Neural-network predictions for known or invented materials (not calculations).

Formula, Symmetry, Method, αe
RhSi3Br2, P1, ML-r2SCAN, 0.45
Ca3In2O6 (calcium indium oxide), I4/mmm, ML-r2SCAN, 2.48